# ML estimates for real and hypothetical materials (not first-principles results)

According to ML-PBEsol + SOC, monoclinic Mg2Mn2Si2IrRh (space group Cm) has a ρ(300 K) of 84 μΩ-cm.

At the ML-r²SCAN level, a dilute W solute in Mo (space group P4132) shows an enthalpy of dissolution of the solute from its elemental form of -0.03 eV.

At the ML-r²SCAN+rVV10 level, LiPb(01-12) on YVO4(110) (remark: this method failed a lab check) shows a work of separation W_sep of 0.84 J/m2.

At the ML model of a dielectric-dependent hybrid + SOC level, the KTaO3–SrHf0.25Sn0.75O3 heterointerface, pseudomorphic on Ba0.5Pb0.5TiO3(001) (remark: this method failed a lab check) shows a valence band lineup (KTaO3 measured from SrHf0.25Sn0.75O3) of 0.43 eV.

According to ML-r²SCAN on a learned potential's paths, V_Sr migration in monoclinic Sr2PdSnO6 (strontium palladium tin oxide) (space group P21/c) (ion charge: 2, path: the easiest) has an E_m of 3.10 eV.

At the ML-r²SCAN level, the (010) surface of triclinic GdZr6TaO16 (gadolinium zirconium tantalum oxide) (space group P1) shows a surface energy γ of 1.36 J/m2.

According to ML-r²SCAN with HSE06 band edges, the P vacancy in orthorhombic LaSi2P6 (space group Cmc21) (remark: further charges may be stable) has a (0/-1) level relative to the valence band maximum of 0.89 eV.

At the ML-r²SCAN level, rhombohedral SrAc17B36 (strontium actinium boride) (space group R-3m) shows a bulk modulus B of 89 GPa.

According to ML-r²SCAN, orthorhombic AgNbTe3 (silver niobium telluride) (space group Cmcm) (remark: without LO-TO splitting) has a highest-frequency Γ mode without LO–TO splitting of 216 cm^-1.

At the ML-HSE06 + SOC level, the GaAs–Zn0.25Cd0.75S heterointerface, pseudomorphic on GaP(001) (remark: this method failed a lab check) shows a conduction band lineup (Zn0.25Cd0.75S measured from GaAs) of -0.61 eV.

At the ML-r²SCAN level, trigonal BaCd2O3 (barium cadmium oxide) (space group P-3m1) shows a low-frequency dielectric constant of 26.5.

At the ML-r²SCAN+rVV10 level, amorphous Si0.63Al0.37O0.91N0.6 (remark: a learned potential made the glass) shows a per-atom formation energy of -2.21 eV/atom.

According to ML-HSE06, hexagonal CuO3 (copper oxide) (space group P63) has a low-frequency dielectric constant of 8.6.

At the ML-r²SCAN+D4 level, trigonal CeGdTe2S2 (space group P-3m1) shows a shear elastic modulus of 15.4 GPa.

At the ML-r²SCAN level, the (10-1) surface of Mg2InSi (space group P21/m) shows a surface energy γ of 0.60 J/m2.

At the ML-r²SCAN level, hexagonal Y2OSeF2 (space group P63/m) shows an estimated band-gap energy of 3.38 eV.

According to ML-HSE06 + SOC, the ZnS0.5625Te0.4375–Ge heterointerface, pseudomorphic on Ge(110) (remark: this method failed a lab check) has a valence band lineup (ZnS0.5625Te0.4375 measured from Ge) of -1.16 eV.

According to ML-r²SCAN, MgScSe2 (space group P-3m1) has an estimated band-gap energy of 0.00 eV.

At the ML-r²SCAN on a learned potential's paths level, V_Ni migration in hexagonal TaNiRh intermetallic (space group P63/mmc) (path: the easiest) shows an E_m of 1.67 eV.

At the ML-r²SCAN+rVV10 with HSE06 band edges level, a NbPd3(001)/Ca3PN(100) stack, lattice match 2 (remark: this method failed a lab check) shows an n-type Schottky barrier of 1.11 eV.

According to ML-PBEsol, hexagonal Pd4AgAu3 intermetallic (space group P-6) has a bulk modulus B of 176 GPa.

At the ML-r²SCAN+rVV10 level, trigonal trizirconium tetranitride (space group P31c) shows an estimated band-gap energy of 1.43 eV.

According to ML-HSE06 + SOC, InAs0.9375P0.0625/CdSe0.5Te0.5 on GaSb(001) (remark: this method failed a lab check) has a valence band lineup (InAs0.9375P0.0625 measured from CdSe0.5Te0.5) of 0.22 eV.

According to ML-r²SCAN, amorphous Sc49Hf39Mo12 oxynitride with 31% N (remark: a learned potential made the glass) has a static k value of 23.4.

According to ML-r²SCAN+rVV10, monoclinic LiAl3Si3C2N10 (space group Cm) has a shear elastic modulus of 60 GPa.

At the ML-r²SCAN+rVV10, without spin-orbit coupling, over all directions level, hexagonal Ac3AuSnSe7 (actinium gold tin selenide) (space group P63) shows an electron effective mass m* of 0.56 m_e.

At the ML-r²SCAN+U level, Mg3Co3Ni6Pt2O16 (space group I-4) shows an effective hole mass of 4.6 m_e.

At the ML-r²SCAN level, the (11-23) surface of hexagonal Hf2Mo3Ir6 intermetallic (space group P63/mcm) shows a workfunction of 4.51 eV.

At the ML-r²SCAN level, the (010) surface of orthorhombic Cu3AlAs2 (copper aluminum arsenide) (space group Aem2) shows a r²SCAN adsorption energy of Cl of -1.20 eV.

According to ML-HSE06, cubic Rb4SrU3O12 (rubidium strontium uranium oxide) (space group Im-3m) has an estimated band-gap energy of 3.92 eV.

According to ML-r²SCAN, amorphous Co63P22Si15 (remark: a learned potential made the glass; the modulus is about 15% above a fully relaxed glass's) has a Young's modulus E of 183 GPa.

According to ML-PBEsol, monoclinic CaThAu4 intermetallic (space group C2) has a shear elastic modulus of 26.2 GPa.